crystal  method  remark  electron barrier [eV]
single-layer MoS2 supported on PdBi2  ML-r²SCAN+rVV10 with HSE06 band edges  this method failed a lab check  0.2
single-layer WSi2N4 supported on AuAl2(111)  ML-r²SCAN+rVV10 with HSE06 band edges  this method failed a lab check  1.0